# Predictions of a model fitted to DFT for known or invented materials (not calculations)

amorphous Pt63Sc25B12 oxide | ML-r²SCAN with HSE06's shift (remark: a learned potential made the glass; this method failed a lab check) | estimated Tauc gap: 3.83 eV
monolayer HfSe2 in contact with NiTe2 | ML-r²SCAN+rVV10 with HSE06 band edges (remark: this method failed a lab check) | n-SBH: 0.25 eV